Surrogate-model predictions for real and hypothetical materials

formula & space group & theory & modulus of rigidity [GPa] \\
\hline
Ta4C3N2 & R-3m & ML-DFT-r2SCAN & 195 \\